Output of a DFT surrogate for materials that may not exist:

When amorphous Sc1O0.91P0.39 on AlGaAs2 is calculated with ML-r2SCAN with hybrid band edges (remark: a learned potential made the glass; this method failed a lab check), the electron barrier is 0.8 eV.